Estimates, from a fitted model

Columns: ML-estimated formation enthalpy [eV/atom]; ML-estimated volume per atom [Å³ per atom]; ML-estimated Debye temperature [K]; ML-estimated highest phonon frequency [cm⁻¹]; ML-estimated melting temperature [kelvins]
NASICON-type O<sub>12</sub>P<sub>3</sub>RbZr<sub>2</sub> is -3.1, 14.55, 484, 1200, 1793
CFTe is -0.44, 20.4, 157, 1500, 499
Co<sub>5</sub>Lu is -0.18, 13.61, 336, 300, 1685
NiS<sub>4</sub> is -0.26, 18.88, 310, 520, 778
GaTiZn<sub>2</sub> is -0.35, 15.15, 413, 270, 1323
Cr<sub>2</sub>F<sub>9</sub>Ga is -2.9, 12.08, 457, 680, 1197
CaAs2O4 is -2.0, 15.58, 315, 810, 938
F<sub>4</sub>MgRb<sub>2</sub> is -3.4, 16.46, 338, 440, 1115